Estimates for ideal, clean interfaces

## Im-3m Li(100) on I4/mcm Co2B(110)
estimated r2SCAN+rVV10 results
work of separation (WoS): 2.9 J/m2

## tetragonal TaMoN(001) deposited on D0a TaNi<sub>3</sub>(010)
estimated r2SCAN+rVV10 results
work of separation (WoS): 3.7 J/m2

## α-Ti<sub>3</sub>SiC<sub>2</sub>(0001) deposited on tetragonal Pd<sub>4</sub>Se(001)
estimated r2SCAN+rVV10 results
work of separation (WoS): 5.1 J/m2

## BaO-terminated BaTiO<sub>3</sub>(001)/CuPd(110) interface
estimated r2SCAN+rVV10 results
remark: this method failed a lab check: a work of adhesion's change between two substrates
interfacial cleavage energy: 0.9 J/m2

## ZnF<sub>2</sub>(110)/Be(0001) interface
estimated r2SCAN+rVV10 results
remark: this method failed a lab check: a work of adhesion's change between two substrates
interfacial cleavage energy: 0.7 J/m2

## monoclinic PbTi<sub>3</sub>O<sub>7</sub>(100) deposited on monoclinic HfSe<sub>3</sub>(001)
estimated r2SCAN+rVV10 results
work of separation (WoS): 0.3 J/m2

## MgB<sub>2</sub>(10−11)/Ni(111) interface
estimated r2SCAN+rVV10 results
remark: this method has passed no lab check, and failed one on pairs that react
interfacial cleavage energy: 4.1 J/m2

## hexagonal V<sub>2</sub>AlC(0001) deposited on cubic CsBr(100)
estimated r2SCAN+rVV10 results
remark: this method failed a lab check: work of separation
work of separation (WoS): 0.9 J/m2